| Formula | Symmetry | System | Functional | Remark | Result |
|---|---|---|---|---|---|
| Ba₃Ni₂O₆ | #139 | - | ML-r2SCAN+U | - | bulk modulus B 100 GPa |
| film of monoclinic Ta₂Se₃(10-1) on columbite MgNb₂O₆(010) | - | - | ML-r2SCAN+rVV10 with HSE06 band edges | this method failed a lab check | electron barrier height 1.21 eV |
| HfSn/4H-SiC(0001) Schottky contact | - | - | ML-r2SCAN with HSE06 band edges | this method failed a lab check | electron barrier height 0.96 eV |
| F₆Na₂Zn | #12 | - | ML-r2SCAN+U | - | m_h* 6.1 m_0 |
| Yb on AlSb(001) | - | - | ML-r2SCAN meta-GGA | - | specific interfacial energy -1.80 J m-2 |
| FeS2O7 | C2/c | (110) surface | ML-r2SCAN+U+rVV10 | - | surface energy per unit area 0.42 J m-2 |
| Si/Mg0.375Zn0.625S on Ge(110) | - | - | ML-HSE06+SOC | this method failed a lab check | CBO (Mg₀.₃₇₅Zn₀.₆₂₅S − Si) 0.31 eV |
| Ag₂Ge | #225 | - | ML-r2SCAN meta-GGA | - | room-temperature resistivity 11.5 μΩ·cm |
| P63/mcm Y5Ge3(10-10) on F-43m BP(110), fit 2 | - | - | ML-r2SCAN+rVV10 with HSE06 band edges | this method failed a lab check | electron barrier height 1.22 eV |
| In2FeIr5As2 | P4/mbm | (110) surface | ML-RPBE | - | hydrogen adsorption energy calculated with the RPBE functional -0.48 eV |
| amorphous SiAlYOx (Si:Al:Y = 52:27:21) | - | - | an ML model of a learned potential | - | mass density ρ_m 3.01 g/cm³ |
| C₄Nb₃ | #128 | migration of the Nb vacancy, path: the easiest | ML-r2SCAN on a learned potential's paths | - | diffusion barrier 3.04 eV |